Values estimated by a neural network for real and hypothetical materials (not simulated directly)

compound; space group; case; method; remark; result
KAlSi; P63/mmc; (10-12) surface; ML-r2SCAN meta-GGA; -; ionization energy 3.14 eV
In0.625Al0.25Ga0.125P/In0.375Al0.25Ga0.375As0.125P0.875 grown on GaAs(001); -; -; ML-HSE06 + SOC; this method failed a lab check; hole barrier from the first layer into the second -0.04 eV
Au(111)/single-layer WSe2; -; -; ML-r²SCAN+rVV10 with HSE06 band edges; this method failed a lab check; electron barrier 0.93 eV
tetragonal Sc4Ti15WN20; I4/mmm, tetragonal; -; ML-r2SCAN meta-GGA; -; shear modulus 192 GPa
Ti2NiIr4Pt; Immm; -; ML-r2SCAN meta-GGA; -; phonon-limited resistivity at 300 K 25.4 μΩ cm
amorphous Mo49Hf26Ca25 oxide; -; -; ML-r²SCAN+rVV10; a learned potential made the glass; Young's modulus 63 GPa
(0001) trigonal Pd2Nb5Ta2N6 surface; P3m1, trigonal; -; ML-RPBE; -; adsorption energy of H by RPBE -0.18 eV
PbCu/HfO2; -; -; ML-r2SCAN meta-GGA; "a learned potential made the glass; this method failed a lab check"; effective work function 4.18 eV
amorphous Ga0.9Si0.1O1.13N0.28 on 4H-SiC; -; -; ML-r²SCAN with hybrid band edges; "a learned potential made the glass; this method failed a lab check"; electron barrier -0.89 eV
hexagonal hafnium metal; P63/mmc, hexagonal; dilute Ba impurity; ML-r2SCAN meta-GGA; -; heat of solution from its element 3.07 eV
SiO2(110) [I-42d] on top of Ag2BaS2(10-11); -; -; ML-r²SCAN+rVV10; this method failed a lab check; work of separation 1.18 J/m²
CuZn(110) on SrF2(111) (fluorite structure); -; -; ML-r²SCAN+rVV10 with HSE06 band edges; -; electron barrier 3.59 eV
a-SiMgON (23.5 at.% Si, 16.3 at.% Mg, 54.2 at.% O and 6 at.% N); -; -; ML-r2SCAN meta-GGA; a learned potential made the glass; formation energy -2.71 eV/atom
Sc6S2N; P21/c; -; ML-r²SCAN+rVV10; -; plasma frequency 1.74 eV
film of Ca(111) on W-terminated W2B(001); -; -; ML-r²SCAN+rVV10; this method failed a lab check; work of separation 2.38 J/m²
Ta2Ni on AlN(0001); -; -; ML-r²SCAN with HSE06 band edges; this method failed a lab check; electron barrier 2.74 eV
orthorhombic W3Pt11; Amm2, orthorhombic; -; ML-r2SCAN meta-GGA; -; predicted band gap 0.00 eV
Ir2Si on BAs(001); -; -; ML-r²SCAN with HSE06 band edges; this method failed a lab check; electron barrier 1.38 eV
(001) orthorhombic Fe5Au6 surface; Immm, orthorhombic; -; ML-DFT-LDA; -; surface energy 1.52 J/m2
cubic NiInCr4S8; F-43m, cubic; -; ML-r2SCAN meta-GGA; -; mean electron mass 1.35 m_e
trigonal Bi2Ni2S5; P-3, trigonal; temperature: 300; ML-r²SCAN+rVV10; -; mean lattice thermal conductivity with one isotope of each element at 300 K by the Boltzmann equation in r2SCAN 1.98 W/(m K)
trigonal Rb3TlSe2O8; P-3, trigonal; -; ML-r2SCAN meta-GGA; -; mean electron mass 0.72 m_e
film of Pt(001) on Ca-terminated CaTiO3(010); -; -; ML-r²SCAN+rVV10 with HSE06 band edges; -; electron barrier 1.53 eV
HfAl2; P63/mmc; neutral Hf vacancy, Hf-rich; ML-r2SCAN meta-GGA; -; defect formation energy 2.98 eV
(111) cubic Te16S7 surface; I-43m, cubic; -; an ML model of the study of adsorption in HSE06+D4 (starting from r²SCAN+rVV10's structures); -; adsorption energy of CO by HSE06+D4 -0.23 eV
Hf2GeO6; Pbcn; -; ML-r2SCAN meta-GGA; -; energy of formation -3.11 eV/atom
YPt3 contact to AlGaN2(000-1); -; -; ML-r2SCAN meta-GGA; -; interface energy 1.42 J/m²
amorphous tantalum tellurium titanium oxide (Te/(Ta+Te+Ti) = 0.19, Ti/(Ta+Te+Ti) = 0.14); -; -; ML-r²SCAN with HSE06's shift; "a learned potential made the glass; this method failed a lab check"; predicted Tauc gap 4.21 eV
monoclinic Sr21Ca3GdNi8Sb7; Cm, monoclinic; -; ML-r2SCAN meta-GGA; -; energy of formation -0.52 eV/atom
Ca2PdF6; I-4m2; -; ML-r2SCAN meta-GGA; -; static permittivity 6.8
tetragonal MgHgBe2S4; I-42m, tetragonal; -; ML-r²SCAN, averaged at 300 K, over all directions; -; mean hole mass 0.97 mₑ
orthorhombic Li2BiTaO6; P2221, orthorhombic; -; ML-r2SCAN meta-GGA; -; static permittivity 28.2